Machine-learning estimates, not calculations

InTaO₄ (010)/Na₃Sb (10-10) stack by ML-r²SCAN+rVV10 -> work of separation 1.02 J/m²
P63/mmc Ti2InN(0001) on I4/mmm Gd2BiO2(101) by ML-r²SCAN+rVV10 -> work of separation 2.95 J/m²
Fd-3m YIr2(100) on Cmcm Pd3S(001) by ML-r²SCAN+rVV10 -> work of separation 3.67 J/m²
MoB (001)/BP (100) stack by ML-r²SCAN+rVV10 (remark: this method failed a lab check: work of separation) -> work of separation 4.45 J/m²
P63/mmc Ru(10-10) on Pnma Cr3C2(001) by ML-r²SCAN+rVV10 -> work of separation 5.75 J/m²
Ag (001)–WSi-terminated W₅Si₃ (110) interface by ML-r²SCAN+rVV10 (remark: this method has passed no lab check, and failed one on pairs that react) -> work of separation 2.77 J/m²
TaAs₂ (10-1)/Ti₃SiC₂ (0001) stack by ML-r²SCAN+rVV10 -> work of separation 3.42 J/m²
P63/mmc Pt2Si3(0001) on Fm-3m Co2FeAl(111) by ML-r²SCAN+rVV10 -> work of separation 4.93 J/m²